# Estimates from a network trained on simulations for possibly hypothetical materials (not calculations)

[ML-DFT (r2SCAN)] Tl3NbO7 in Cmcm, #63: estimated band gap = 0.58 eV
[ML-DD-RSH-CAM] NaLi3SiO4 in I41/a, Tm on Na's site (remark: further charges may be stable; 4f levels left out): transition level above valence band (+1/0) = 7.69 eV
[ML-r2SCAN+rVV10] Lu9Sc3Pb4C4 in R3m: estimated band gap = 0.00 eV
[ML-r2SCAN+rVV10] KI(100)/CaSO4(010) interface (remark: this method failed a lab check): work of separation = 0.29 J/m²
[ML-HSE06+SOC] ZnO/In0.125Ga0.875N heterojunction, strained to In0.3125Al0.5625Ga0.125N (0001) (remark: this method failed a lab check): electron barrier from the first layer into the second = -0.01 eV
[ML-RPBE] MnMo3W2 in P-3m1, (0001) surface: adsorption energy of H by RPBE = -0.56 eV
[ML-hybrid DFT (HSE06)] glassy Te0.61Sb0.16Se0.13Ga0.1 (remark: a learned potential made the glass): estimated gap without tail states = 1.27 eV
[ML-DFT (r2SCAN)] Zr5Cr4Ru in P4/mmm: formation energy = -0.04 eV per atom
[ML-r2SCAN+U and HSE06] NaCuPO4 in P2_12_12_1, #19: electronic permittivity = 2.81
[ML-r2SCAN+U+rVV10] Ca2HfMoO6 in P21/c (remark: without LO-TO splitting): highest zone-center phonon frequency = 790 cm⁻¹
[ML-hybrid DFT (HSE06)] (NH4)2V(NH3)Br5 in Pnma: estimated band gap = 2.59 eV
[ML-r2SCAN+rVV10 with HSE06 band edges] R-3m BaNiF6(10-10) on F-43m CdSe(110): valence offset (film less substrate) = -3.46 eV
[ML-r2SCAN with HSE06 band edges] KRhCdH6 in P312, #149, Cd vacancy (V_Cd) (remark: further charges may be stable): transition level above valence band (0/-1) = 1.53 eV
[an ML model of a learned potential] glassy S0.59Ge0.31As0.1: density = 2.96 g/cm³
[ML-DFT (r2SCAN)] ZnLa2O4(11-23) surface in P-3c1, #165, from the bulk band edges: ionization potential = 5.04 eV
[ML-DFT-LDA] CuSb(10-10) surface in P-3m1, #164: work function = 4.63 eV